{"compound": "Sr₃CuSb₂O₉", "space_group": "P6₃/mmc, No. 194", "method": "ML-DFT (r2SCAN)", "highest polar longitudinal optical phonon frequency [1/cm]": 756}
{"compound": "LaHgSn", "space_group": "P6₃mc, No. 186", "method": "ML-DFT (r2SCAN)", "DOS(EF) [per eV per atom]": 0.12}
{"compound": "ZrTaIrMg", "space_group": "P2, No. 3", "method": "ML-DFT (r2SCAN)", "interband part of Im ε(ω) at a photon energy of 1.25 eV": 31}
{"compound": "SrCa₃Cu₄B₈O₂₀", "space_group": "P1, No. 1", "method": "ML-r2SCAN+U", "mass density [g/cm3]": 3.5}
{"compound": "Mn₂Fe₃Ni₃F₂₀", "space_group": "Imm2, No. 44", "method": "ML-r2SCAN+U shifted to the HSE06 gap", "refractive index at 589 nm": 1.6}
{"compound": "Na₂TaOF₅", "space_group": "Cm, No. 8", "method": "ML-r2SCAN shifted to the HSE06 gap", "ideal solar cell efficiency η (thickness L = 0.5 μm, direct absorption) [%]": 0}
{"compound": "Zn₃Co₁₄Bi₃Ru₂Au", "space_group": "P4/mmm, No. 123", "method": "ML-DFT (r2SCAN)", "smallest principal plasma frequency [eV]": 2.7}
{"compound": "InSnF5", "space_group": "C2/c", "method": "ML-r2SCAN shifted to the HSE06 gap", "birefringence at a wavelength of 589 nm": 0.05}
{"compound": "NaSr₂Y₂Ge₂O₈(AsO₄)", "space_group": "I4₁/acd, No. 142", "system": "Ga_Ge", "method": "ML-r2SCAN, against HSE06's band edges", "depth of the deepest CTL from the closest band edge [eV]": 1.8}
{"compound": "Ba2Rh5Ga4", "space_group": "Fmmm", "method": "ML-r2SCAN+rVV10", "DOS(EF) [per eV per atom]": 0.51}
{"compound": "Dy2Cu(WO4)2(TeO3)2", "space_group": "P-1", "method": "ML-DFT (r2SCAN)", "vibrational free energy at 298 K [meV/atom]": 35}
{"compound": "interface of Si₀.₂₅Ge₀.₆₈₇₅Sn₀.₀₆₂₅ with Si (substrate: Si₀.₇₅Ge₀.₂₅(001))", "method": "ML-HSE06 + spin-orbit coupling", "predicted Eg(Si) [eV]": 1.0}
{"compound": "AsPS", "space_group": "P1, No. 1", "method": "ML-r2SCAN+rVV10", "predicted volume deformation potential of the minimum direct band gap [eV]": 2.1}
{"compound": "SrCa₄Si₂", "space_group": "P2₁/m, No. 11", "method": "ML-DFT (r2SCAN)", "DOS(EF) [per eV per atom]": 0.23}
{"compound": "Na₂Ga₂TeO₃", "space_group": "C2, No. 5", "method": "ML-DFT (r2SCAN)", "cohesive energy [eV/atom]": 4.0}
{"compound": "PdSn₅Si₄", "space_group": "I4/mmm, No. 139", "method": "ML-r2SCAN+rVV10", "cohesive energy including spin-orbit coupling [eV/atom]": 3.8}